Task: estimate the ML-r2SCAN and r2SCAN+rVV10 result for GeSe (Pca2$_1$).
Answer: reflectance R (hν < E$_g$) 0.315

Task: estimate the ML-DFT (r2SCAN) result for In5AgTi6 (Immm).
Answer: optical absorption per unit volume of a small spherical particle in water between 400 and 700 nm 14.2 μm²/μm³

Q: What does ML-DFT (r2SCAN) give for Cr$_4$Ag (Fmmm)?
A: The μ_0M_s is 0.006 T.

Q: What does ML-DFT (r2SCAN) give for HfTi2Au9 (R-3m)?
A: The second-order elastic constant C$_{11}$ is 212 GPa.

Task: estimate the ML-DFT (r2SCAN) result for YAgMgCl6 (P42nm).
Answer: magnitude of the hydrostatic piezoelectric strain constant 0.29 pC/N

Task: estimate the ML-DFT (r2SCAN) result for Cs$_3$(NH$_3$)$_4$F$_3$ (I$\bar{4}$3d).
Answer: average LO phonon energy 28.5 meV

Q: What does ML-r2SCAN+rVV10 shifted to the HSE06 gap give for K$_2$AuSnS$_4$ (Fddd)?
A: The direct contribution to the absorption coefficient at 589 nm is 6.9 per μm.

Q: What does ML-DFT (r2SCAN) give for Pt2ZnSi2 (P-3m1)?
A: The imaginary dielectric function ε$_2$ (interband only) at 2 eV is 14.9.

Task: estimate the ML-DFT (r2SCAN) result for ScNbP (P$\bar{3}$m1).
Answer: imaginary dielectric function ε$_2$ (interband only) at 1.25 eV 25.3

Task: estimate the ML-DFT (r2SCAN) result for Mg$_4$Zn$_6$Ni$_3$IrAu$_9$ (Cc).
Answer: CIE L* 83.6

Q: What does ML-DFT (r2SCAN) give for Ag$_2$Zn$_8$Al$_3$ (P2/m)?
A: The product of bulk resistivity and mean free path (ρ$_{0λ}$) along the optimal axis is 10.8 ×10⁻¹⁶ Ω m².

Task: estimate the ML-r2SCAN+U and HSE06 result for BiAsO4 (Imma).
Answer: lattice contribution to the static dielectric constant 25.6

Task: estimate the ML-r2SCAN+rVV10 result for Rb$_2$GeSe$_3$ (P$\bar{1}$).
Answer: highest LO phonon frequency at Γ 332 cm⁻¹

Task: estimate the ML-DFT (r2SCAN) result for CuV$_4$Se$_{11}$ (Cm).
Answer: cohesion energy 3.76 eV/atom

Q: What does ML-DFT (r2SCAN) give for Zr2Ga5Al3 (Ibam)?
A: The imaginary relative permittivity (2nk) at 633 nm is 31.9.

Task: estimate the ML-r2SCAN+rVV10 result for K6Na2LiAg3Sb4 (Pm).
Answer: hole effective mass along c 2.09 m₀